rhombohedral InSe(0001) on monoclinic BiVO4(010)
functional: ML-r2SCAN+rVV10 with HSE06 band edges
band offset VBM(InSe) − VBM(BiVO4): 1.99 eV

MoZr2N(100) slab (I4_1/amd, no. 141)
functional: ML-DFT (r2SCAN)
work function Φ: 3.45 eV

beta-wolfram, Mo as a dilute alloying solute
functional: ML-DFT (r2SCAN)
ΔH_sol (elemental solute reference): 0.04 eV

Nb2Tl4O7 (P-3m1, no. 164)
functional: ML-r2SCAN and r2SCAN+rVV10
static dielectric constant κ: 18.2

Ga8In2Ca (P4/mmm, no. 123)
functional: ML-DFT (r2SCAN)
B_0: 50.2 GPa

crystalline RuTa on amorphous ZrO2 with 4.5 O/nm² between them
functional: ML-DFT (r2SCAN)
remark: a learned potential made the glass; this method failed a lab check
effective work function of the metal on the dielectric: 4.20 eV

Bi3O2Se3 (I4/mmm), C on Se's site
functional: an ML model of the study of a defect (r2SCAN+rVV10, against HSE06's band edges)
remark: further charges may be stable
E_form (mid-gap Fermi level, growth conditions favoring the defect): 4.17 eV

Ti4Rh2AgKO12 (C2/c, no. 15)
functional: ML-hybrid DFT (HSE06)
estimated band gap: 2.99 eV

chalcopyrite lithium aluminum ditelluride, Y(Li) defect
functional: ML-hybrid DFT (HSE06)
remark: further charges may be stable
ε(1+/0) − E_v: 2.30 eV

Pd12Ag5Al2Ca3Sr2 (F-43m, no. 216)
functional: ML-DFT (r2SCAN)
ω_p: 3.46 eV

Ni2Tc5Co6Ge2As10 (P-6m2, no. 187)
functional: ML-hybrid DFT (HSE06)
estimated band gap: 0.00 eV

ScRe2/4H-SiC(000-1) stack
functional: ML-r2SCAN with HSE06 band edges
remark: this method failed a lab check
n-type SBH: 1.07 eV

a-Sc0.8Ga0.2O1.5/WSe2 monolayer interface
functional: ML-r2SCAN with hybrid band edges
remark: a learned potential made the glass; this method failed a lab check
band offset CBM(Sc0.8Ga0.2O1.5) − CBM(WSe2): 1.74 eV

VTiLa2S6 (P2_1/c, no. 14), Vac(S) defect
functional: ML-r2SCAN+rVV10 with HSE06 band edges
remark: further charges may be stable
ε(0/1-) − E_v: 1.15 eV

Zn2CuPdSrAs3 (P-3m1, no. 164)
functional: ML-r2SCAN+rVV10
E_f: -0.53 eV per atom

gallium orthotantalate (GaTaO4) (Pnc2, no. 30), Fe(Ga) defect
functional: an ML model of the study of a defect (r2SCAN, against HSE06's band edges)
remark: further charges may be stable
E_form (mid-gap Fermi level, growth conditions favoring the defect): 0.24 eV

Rb2NaCu3Br6 (R-3m)
functional: ML-r2SCAN+rVV10
estimated band gap: 2.46 eV

ZnCdSr2S4 (I-42m, no. 121)
functional: ML-DFT (r2SCAN)
estimated band gap: 2.31 eV

β-Al1.25In0.5Ga0.25O3/β-Al1.5In0.25Ga0.25O3 heterojunction on β-AlGaO3(010)
functional: an ML model of a dielectric-dependent hybrid + spin-orbit coupling
remark: this method failed a lab check
band offset VBM(β-Al1.25In0.5Ga0.25O3) − VBM(β-Al1.5In0.25Ga0.25O3): 0.11 eV

Hf2Ho2O7 (P4_32_12, no. 96)
functional: ML-DFT (r2SCAN)
orientation-averaged linear expansion coefficient α(300 K): 6.5 ppm/°C

LuSbTe3 (P2_1/c, no. 14), Te(Sb) defect, in the growth environment that most promotes this defect
functional: ML-r2SCAN+rVV10 with HSE06 band edges
remark: further charges may be stable
formation energy (E_F = E_g/2): 0.82 eV

melt-quenched amorphous LaBCH (atomic ratio La:B:C:H = 29:37:29:5, mass density 2.965 g cm⁻³)
functional: ML-r2SCAN+rVV10
remark: a learned potential made the glass
energy of formation: -0.11 eV per atom

RhY2Sb(113) slab (Amm2, no. 38)
functional: ML-RPBE
DFT (RPBE) adsorption energy for N*: -1.00 eV

melt-quenched amorphous GaSiSeS (atomic ratio Ga:Si:Se:S = 32:12:21:35)
functional: ML-r2SCAN+rVV10
remark: a learned potential made the glass
gravimetric density: 3.63 g/cm³

PdNiP (P-62m, no. 189), V(Pd)× defect, μ_Pd at the Pd-rich limit
functional: ML-DFT (r2SCAN)
E_f: 0.40 eV

HfNi2Ga/Si(001) stack, with interfacial B
functional: ML-r2SCAN with HSE06 band edges
remark: this method failed a lab check
n-type SBH: 0.42 eV

melt-quenched amorphous La38.4Bi1.6O60
functional: ML-r2SCAN with HSE06's shift
remark: a learned potential made the glass; this method failed a lab check
estimated band gap energy by the Tauc method: 4.21 eV

MgHg11Ba24O36(012) slab (Pm, no. 6)
functional: ML-DFT (r2SCAN)
surface energy γ: 0.49 J/m^2

melt-quenched amorphous SiB11.429C0.571N1.286 (mass density 1.938 g cm⁻³)
functional: ML-r2SCAN+rVV10
remark: a learned potential made the glass
E: 186 GPa

In0.125Al0.875As0.8125P0.1875/InP heterojunction on InP(001)
functional: ML-HSE06 + spin-orbit coupling
remark: this method failed a lab check
band offset VBM(In0.125Al0.875As0.8125P0.1875) − VBM(InP): 0.09 eV

amorphous Ir51La38Nb6Al5 oxide
functional: ML-DFT (r2SCAN)
remark: a learned potential made the glass
low-frequency dielectric constant: 18.5

a-In0.6Ta0.4O1.16N0.5/GaN interface
functional: ML-r2SCAN with hybrid band edges
remark: a learned potential made the glass; this method failed a lab check
band offset CBM(In0.6Ta0.4O1.16N0.5) − CBM(GaN): -0.46 eV